Estimates for ideal, clean interfaces

{"formula": "NbC(100) with a Nb3S4(10-10) overlayer", "xc": "surrogate r2SCAN+rVV10", "work of separation [J/m²]": 1.76}
{"formula": "MgCN2(01-12) with a LaCuO2(01-12) overlayer", "xc": "surrogate r2SCAN+rVV10", "work of separation [J/m²]": 0.68}
{"formula": "Ag2F(10-10) with a Ti2AlC(0001) overlayer", "xc": "surrogate r2SCAN+rVV10", "work of separation [J/m²]": 4.43}
{"formula": "Pt(111) bonded to ReB2(10−10) (rhenium diboride structure)", "xc": "surrogate r2SCAN+rVV10", "remark": "this method has passed no lab check, and failed one on pairs that react", "work of separation [J/m²]": 4.61}
{"formula": "I4/mmm WSi2(110) on Fm-3m Rh2P(110)", "xc": "surrogate r2SCAN+rVV10", "work of separation [J/m²]": 3.91}
{"formula": "Sc2Si2O7(110) with a ScRh3(100) overlayer", "xc": "surrogate r2SCAN+rVV10", "remark": "this method failed a lab check: work of separation", "work of separation [J/m²]": 1.46}
{"formula": "ZrH2(101) with a Pd13Te3(111) overlayer", "xc": "surrogate r2SCAN+rVV10", "work of separation [J/m²]": 2.79}
{"formula": "C2/m Al2O3(100) on Fm-3m LiF(100)", "xc": "surrogate r2SCAN+rVV10", "work of separation [J/m²]": 1.29}
{"formula": "Li(110) with an YP(100) overlayer", "xc": "surrogate r2SCAN+rVV10", "work of separation [J/m²]": 1.11}
{"formula": "Fm-3m Co2FeAl(100) on Fd-3m SrPd2(100)", "xc": "surrogate r2SCAN+rVV10", "work of separation [J/m²]": 3.09}
{"formula": "P4/mmm TiAl(001) on Fm-3m Co2MnSi(111)", "xc": "surrogate r2SCAN+rVV10", "work of separation [J/m²]": 5.23}
{"formula": "BeS(110) with a Ti(10-10) overlayer", "xc": "surrogate r2SCAN+rVV10", "remark": "this method failed a lab check: work of separation", "work of separation [J/m²]": 2.05}
{"formula": "TiSi2(111) (Fddd) with a TaIr3(100) overlayer", "xc": "surrogate r2SCAN+rVV10", "work of separation [J/m²]": 5.07}
{"formula": "Ti9Se2(100) with a TmAu(110) overlayer", "xc": "surrogate r2SCAN+rVV10", "work of separation [J/m²]": 2.8}
{"formula": "SmSI(0001) with an α-W(110) overlayer", "xc": "surrogate r2SCAN+rVV10", "remark": "this method failed a lab check: work of separation", "work of separation [J/m²]": 0.51}
{"formula": "BaBiO3(10-1) with a DyH2(110) overlayer", "xc": "surrogate r2SCAN+rVV10", "remark": "this method failed a lab check: work of separation", "work of separation [J/m²]": 2.83}
{"formula": "HfMo2(111) with a tetragonal YSi2(001) overlayer", "xc": "surrogate r2SCAN+rVV10", "work of separation [J/m²]": 4.51}
{"formula": "Fm-3m HfB12(100) on Pm-3m LaZn(100)", "xc": "surrogate r2SCAN+rVV10", "work of separation [J/m²]": 3.75}
{"formula": "BaF2(111) with a HfSi(001) overlayer", "xc": "surrogate r2SCAN+rVV10", "remark": "this method failed a lab check: work of separation", "work of separation [J/m²]": 1.06}
{"formula": "Sr(001) on B2O3(01−11) (trigonal boria structure)", "xc": "surrogate r2SCAN+rVV10", "remark": "this method failed a lab check: a work of adhesion's change between two substrates", "work of separation [J/m²]": 0.61}
{"formula": "NaMgAs(101) with a Pt(100) overlayer", "xc": "surrogate r2SCAN+rVV10", "remark": "this method failed a lab check: work of separation", "work of separation [J/m²]": 2.03}
{"formula": "Ca2Si(001) with a MgWO4(110) overlayer", "xc": "surrogate r2SCAN+rVV10", "work of separation [J/m²]": 1.63}
{"formula": "Fe(110) on WO2(100) (tugarinovite structure)", "xc": "surrogate r2SCAN+rVV10", "remark": "this method has passed no lab check, and failed one on pairs that react", "work of separation [J/m²]": 2.57}
{"formula": "Os(0001) with a LaCu2(0001) overlayer", "xc": "surrogate r2SCAN+rVV10", "work of separation [J/m²]": 3.86}